Estimates, from a fitted model

Columns: ML-estimated band gap [eV]; ML-estimated mean atomic volume [Å³]; ML-estimated enthalpy of formation [eV/at.]; ML-estimated thermal conductivity κ [W m⁻¹ K⁻¹]
Ba2ZrTe4 0.47, 36.5, -1.59, 0.59
NaF·2H2O 7.3, 9.76, -1.50, 2.24
Si0.95Ge0.05Bi12O20 3.3, 15.60, -1.45, 1.07
Cs2KVCl6 2.5, 30.0, -2.06, 0.78
Mg3Bi2S6 1.5, 22.4, -1.01, 1.16
monoclinic K3GaAs2 (space group C2/c) 1.1, 31.9, -0.58, 1.31
Ce2MoO6 2.3, 14.35, -3.13, 2.83
S3O 2.7, 22.3, -0.39, 2.91
BaCu2Sn0.9Ge0.1Se4 1.6, 26.2, -0.84, 0.76
Cu2ZnSn0.39Si0.61S4 2.2, 18.87, -0.65, 1.94
Cd3As0.93P1.07 0.23, 23.8, -0.20, 1.80
CdSiN2 3.2, 11.79, -0.72, 14.3
Sr8H2Sb4O 1.2, 28.9, -1.32, 1.27
Sr0.97Y0.03SnS3 (space group Pnma) 1.7, 23.0, -1.33, 0.96
FeCu(TaSe3)2 0.65, 21.2, -0.68, 1.42
Ba0.99Mg0.01CeCuS3 1.8, 24.1, -1.96, 0.95